Machine-learning estimates, not calculations

| crystal | functional | remark | work of separation W_sep [J/m2] |
|---|---|---|---|
| Cr(110) deposited on Sr-terminated SrSnO3(010) | estimated r²SCAN+rVV10 | this method failed a lab check: a work of adhesion's change between two substrates | 1.43 |
| Cu(100) on top of MgBr2(0001) | estimated r²SCAN+rVV10 | this method failed a lab check: work of separation | 0.3 |
| PdSi(101) on top of TlInSe2(100) | estimated r²SCAN+rVV10 | this method failed a lab check: work of separation | 0.74 |
| I4/mcm Mo5Si3(100) on P63/mmc Pr(0001) | estimated r²SCAN+rVV10 | - | 3.1 |
| ScPt3(100) on top of LaMg3(100) | estimated r²SCAN+rVV10 | - | 3.45 |
| Rh(100) on top of Pd(111) | estimated r²SCAN+rVV10 | - | 4.26 |
| Na(100) on top of YNi2(110) | estimated r²SCAN+rVV10 | - | 1.22 |
| TiC(100) on top of PbF2(111) | estimated r²SCAN+rVV10 | this method failed a lab check: work of separation | 0.85 |
| RuO2(110) on top of GaS(0001) | estimated r²SCAN+rVV10 | this method failed a lab check: work of separation | 0.36 |
| FeNi(001) on top of AuSn(10-10) | estimated r²SCAN+rVV10 | - | 2.59 |
| TaB2(10-11) on top of FeB(210) | estimated r²SCAN+rVV10 | - | 3.03 |
| AgYTe2(101) on top of LiNbO3(11-20) | estimated r²SCAN+rVV10 | - | 1.05 |